Within ML-r2SCAN+rVV10, the interface between Ni(111) and B-type pentoxide-structured Ta2O5(100) (remark: this method failed a lab check) is found to have a work of separation of 1.2 J/m². Within ML-r2SCAN+rVV10, Ca(111) on B-ended VB2(0001) (aluminium diboride structure) (remark: this method failed a lab check) is found to have a work of separation of 3.3 J/m². CuPd(110) on Si3N4(10−10) (α-silicon nitride structure) was studied in ML-r2SCAN+rVV10 (remark: this method failed a lab check), where its work of separation equals 2.3 J/m². Cu(001) on ScN(001) (rock salt structure) was studied in ML-r2SCAN+rVV10 (remark: this method failed a lab check), where its work of separation equals 1.6 J/m². the interface between Cd(0001) and orthorhombic perovskite-structured SrHfO3(001) was studied in ML-r2SCAN+rVV10 (remark: this method failed a lab check), where its work of separation equals 0.7 J/m². Within ML-r2SCAN+rVV10, the interface between Pb(001) and V-terminated cubic perovskite-structured SrVO3(001) (remark: this method failed a lab check) is found to have a work of separation of 0.6 J/m². Within ML-r2SCAN+rVV10, Pd(111) on ZrN(001) (rock salt structure) (remark: this method failed a lab check) is found to have a work of separation of 3.6 J/m². Within ML-r2SCAN+rVV10, the interface between Nb(110) and Al-terminated γ-LiAlO2-structured LiAlO2(101) (remark: this method failed a lab check) is found to have a work of separation of 2.1 J/m². the interface between Fe(110) and Ti-terminated Mn5Si3-structured Ti5Si3(0001) was studied in ML-r2SCAN+rVV10 (remark: this method failed a lab check), where its work of separation equals 3.7 J/m². Ga(010) on LiTaO3(11−20) (lithium niobate structure) was studied in ML-r2SCAN+rVV10 (remark: this method failed a lab check), where its work of separation equals 0.9 J/m². the interface between Pd(111) and B-terminated aluminium diboride-structured ZrB2(0001) was studied in ML-r2SCAN+rVV10 (remark: this method failed a lab check), where its work of separation equals 4.7 J/m². Ir(001) on GaPO4(01−12) (berlinite structure) was studied in ML-r2SCAN+rVV10 (remark: this method failed a lab check), where its work of separation equals 1.3 J/m². Within ML-r2SCAN+rVV10, Ag(001) on KBr(110) (rock salt structure) (remark: this method failed a lab check) is found to have a work of separation of 0.4 J/m². Within ML-r2SCAN+rVV10, the interface between Na(110) and ilmenite-structured MgTiO3(0001) (remark: this method failed a lab check) is found to have a work of separation of 1.1 J/m². the interface between CuPd(110) and wurtzite-structured AlN(11−20) was studied in ML-r2SCAN+rVV10 (remark: this method failed a lab check), where its work of separation equals 2.1 J/m². the interface between CoAl(110) and In2O3(01−12) (corundum type) was studied in ML-r2SCAN+rVV10 (remark: this method failed a lab check), where its work of separation equals 2.2 J/m². Within ML-r2SCAN+rVV10, Co(0001) on Mg-ended MgB2(0001) (aluminium diboride structure) (remark: this method failed a lab check) is found to have a work of separation of 3.2 J/m². the interface between Au(001) and rutile-structured RuO2(100) was studied in ML-r2SCAN+rVV10 (remark: this method failed a lab check), where its work of separation equals 1.1 J/m². the interface between Cu3Au(111) and fluorite-structured CeO2(111) was studied in ML-r2SCAN+rVV10 (remark: this method failed a lab check), where its work of separation equals 1.1 J/m². Within ML-r2SCAN+rVV10, CuPd(110) on MgF2(101) (rutile structure) (remark: this method failed a lab check) is found to have a work of separation of 0.6 J/m². Within ML-r2SCAN+rVV10, the interface between Rh(111) and rhenium diboride-structured ReB2(10−10) (remark: this method failed a lab check) is found to have a work of separation of 5.2 J/m². Within ML-r2SCAN+rVV10, the interface between Ba(110) and Ta-terminated TaN(10−11) (tungsten carbide type) (remark: this method failed a lab check) is found to have a work of separation of 1.9 J/m². Within ML-r2SCAN+rVV10, the interface between Zr(0001) and Al-terminated aluminium diboride-structured AlB2(10−14) (remark: this method failed a lab check) is found to have a work of separation of 3.8 J/m². the interface between K(110) and ruthenium diboride-structured RuB2(210) was studied in ML-r2SCAN+rVV10 (remark: this method failed a lab check), where its work of separation equals 1.5 J/m².